Estimates, from a fitted model

Meanwhile, the ML-estimated formation enthalpy of V0.2Ge3.8 is 0.03 eV/atom.